# Values estimated by a neural network for known or invented materials

When a neutral Te vacancy defect (Vac_Te) in Y2Ge3Te6 (C2/m) (Te-rich) is calculated with ML-r2SCAN+rVV10, the formation energy is 2.6 eV.

We ran ML-DFT-r2SCAN on a neutral Zn vacancy in Ba6Mg5Zn (Cmmm) (Zn-rich) and found that its formation energy is 0.3 eV.